Surrogate-model predictions

Compound & Theory & Remark & Work of separation [J/m²] \\
\hline
Sc(0001)/Si-terminated W$_{5}$Si$_{3}$(110) & surrogate r²SCAN+rVV10 & this method has passed no lab check, and failed one on pairs that react & 3.55 \\
cubic Nb$_{3}$Ge(111)/tetragonal CuMnAs(100) & surrogate r²SCAN+rVV10 & - & 3.16 \\